Properties predicted by machine learning for materials that may not exist:

[ML-r2SCAN+rVV10] amorphous S0.86P0.14 (remark: a learned potential made the glass): Young's modulus = 11 GPa